Estimates, from a fitted model

ML-estimated melting temperature [K]
AsNF2 is 321
Nd2CdHg4 is 1154
Cs3ErCl6 is 1117
Ti1.015S1.98Se0.02 is 1422
Sm9Al3Fe5S23 is 1601
I4Pb is 518
AgHg2AlS4 is 1157
InCl3 (indium(III) chloride) is 681